According to ML-r2SCAN meta-GGA, the calcium mercury oxide CaHg2O3 in Cmcm, orthorhombic has an energy of formation of -1.31 eV per atom.

At the ML-r2SCAN with HSE06 band edges level, an Ir-site vacancy (VIr) in Al2AsIrSe4 in C2, monoclinic (remark: further charges may be stable) shows a transition level above valence band (+1/0) of 0.51 eV.